{"compound": "Bi5As3S3", "space_group": "Pmm2, orthorhombic", "method": "ML-r²SCAN", "isotopically pure average lattice thermal conductivity at 300 K (r2SCAN, BTE) [W/mK]": 1.4}
{"compound": "Ba2Mg3Cd3O8", "space_group": "P-1", "system": "at 300 K", "method": "ML-r²SCAN", "monoisotopic lattice thermal conductivity [W/mK]": 1.9}
{"compound": "Sr2SnS4", "space_group": "Ama2", "system": "at 300 K", "method": "ML-r2SCAN+rVV10", "monoisotopic lattice thermal conductivity [W/mK]": 0.7}
{"compound": "TbSbO4", "space_group": "P-1, triclinic", "method": "ML-r²SCAN", "isotopically pure average lattice thermal conductivity at 300 K (r2SCAN, BTE) [W/mK]": 5}